# Estimates from a network trained on simulations for known or invented materials

Within ML-DFT-r2SCAN, Zr3HfSn2 (space group Fmm2) is found to have an estimated band gap of 0.00 eV. Within ML-DFT-r2SCAN, Ba2Zn4Ge3Ag (space group P-4m2) is found to have an estimated band gap of 0.00 eV.